These calculated values have been blurred a little, so none is exact.

Approximate HSE06 + SOC predicts the change in n-type Schottky barrier height for the S dopant occupying Si site 1 in the amorphous Ti0.50Si0.50 contact film on Si (wide sample 2, neighboring atoms: 2 Ti and 4 Si) to be -0.04 eV.
Note that the approximate r²SCAN (VASP, unrelaxed, cutoff ev: 450, datasets: semicore, k points: 2) change in n-type Schottky barrier height for Ga for Si in the film (site 5, with 6 Ti and 3 Si as neighbours) at a contact of amorphous Ti0.50Si0.50 on Si, sample 2 is 0.1 eV.
We consider substitutional In on Si site 1 (3 Ti and 3 Si neighbors) in layer 1 of the a-Ti0.50Si0.50/Si interface (sample 11), for which the approximate r²SCAN (VASP, unrelaxed, k points: 4, spin orbit: False) change in n-type Schottky barrier height is 0.0 eV.
Property: change in n-type Schottky barrier height; system: silicon contacted by amorphous Ti0.50Si0.50 (sample 11) with Sn in place of Si at site 2 of plane 4 (4 neighboring Si atoms); approximate r²SCAN (VASP, unrelaxed) value: about -0.1 eV.
Turning to sulfur incorporated interstitially in an amorphous Ti0.50(Si,Ge)0.50 film contacting Si0.5Ge0.5 (site 3 of sample 10, with 3 titanium, 1 germanium and 3 silicon neighbors), the approximate r²SCAN (VASP, relaxed) change in n-type Schottky barrier height amounts to 0.05 eV.
Density functional theory with approximate r²SCAN (VASP, relaxed) puts the change in n-type Schottky barrier height for S substituting for Ge in plane 2 (site 4, 2 Ge and 2 Si neighbors) at the a-Ti0.33(Si,Ge)0.67/Si0.5Ge0.5 interface, sample 2 at -0.80 eV.
Density functional theory with approximate r²SCAN (VASP, relaxed) puts the change in n-type Schottky barrier height for Sb for Si in plane 3 (site 3, with 4 Si as neighbours) at a contact of amorphous Co0.50Si0.50 on Si, sample 2 at about -0.7 eV.
Here the change in n-type Schottky barrier height for substitutional Se on Ge site 6 (3 Ti, 3 Ge and 2 Si neighbors) in plane 1 of the amorphous Ti0.50(Si,Ge)0.50/Si0.5Ge0.5 contact (wide sample 3) is given by approximate r²SCAN (VASP, unrelaxed) as about -0.09 eV.
[approximate r²SCAN (VASP, relaxed)] The change in n-type Schottky barrier height for an amorphous Ti0.50(Si,Ge)0.50 contact on Si0.5Ge0.5 (sample 9) with the Ge atom at site 4 of layer 1 (coordinated to 3 Ti, 2 Ge and 1 Si) replaced by Al is 0.2 eV.
For germanium contacted by amorphous Ti0.50Ge0.50 (sample 2) with As in place of Ge at site 1 of plane 3 (4 neighboring Ge atoms), the change in n-type Schottky barrier height expected from approximate r²SCAN (VASP, unrelaxed, k points: 8) is about -0.44 eV.
Within the approximate r²SCAN (Ansatz, unrelaxed) approximation, the change in n-type Schottky barrier height for germanium contacted by amorphous Ti0.50Ge0.50 (sample 1) with As in place of Ge at site 2 of plane 2 (4 neighboring Ge atoms) takes the value about -0.4 eV.
Property: change in n-type Schottky barrier height; system: In for Si in plane 2 (site 4, with 1 Ni, 2 Ge and 2 Si as neighbours) at a contact of amorphous Ni0.50(Si,Ge)0.50 on Si0.5Ge0.5, sample 4; approximate HSE06 + SOC value: 0.15 eV.
Checked the approximate r²SCAN (Ansatz, on VASP's structure, force limit: 0.01) change in n-type Schottky barrier height for arsenic incorporated interstitially in an amorphous Ti0.50(Si,Ge)0.50 film contacting Si0.5Ge0.5 (site 1 of sample 14, with 1 titanium, 3 germanium and 4 silicon neighbors) and got -0.03 eV.
